Within ML-r2SCAN+rVV10, K2Mg5HO6F2 in P-1 is found to have a formation energy per atom of -2.62 eV per atom. cubic LaCuSiAl in No. 216 was studied in ML-DFT-r2SCAN, where its formation energy per atom equals -0.35 eV per atom. trigonal Cs2SnW3O12 in No. 158 was studied in ML-DFT-r2SCAN, where its formation energy per atom equals -2.31 eV per atom. Within ML-DFT-r2SCAN, hexagonal Dy3CoGaSe7 in No. 173 is found to have a formation energy per atom of -1.54 eV per atom. ScTi2VO6 in P1 was studied in ML-r2SCAN+U, where its formation energy per atom equals -3.20 eV per atom. rhombohedral Ca4Ni6O12(O2) in No. 160 was studied in ML-DFT-HSE06, where its formation energy per atom equals -1.61 eV per atom. RbPa3HgN4O3 in P21/c was studied in ML-r2SCAN+rVV10, where its formation energy per atom equals -2.20 eV per atom. cubic ZrMnNb2V8 in No. 216 was studied in ML-DFT-r2SCAN, where its formation energy per atom equals 0.01 eV per atom. Pd8Bi2Se in C2/m was studied in ML-DFT-r2SCAN, where its formation energy per atom equals -0.21 eV per atom. monoclinic Rb3Th3Zn5PbF27 in No. 14 was studied in ML-DFT-r2SCAN, where its formation energy per atom equals -3.43 eV per atom. hexagonal YTcHCl3F2 in No. 194 was studied in ML-r2SCAN+rVV10, where its formation energy per atom equals -2.26 eV per atom. cubic Sn2Te3PdSe8 in No. 227 was studied in ML-DFT-r2SCAN, where its formation energy per atom equals -0.19 eV per atom.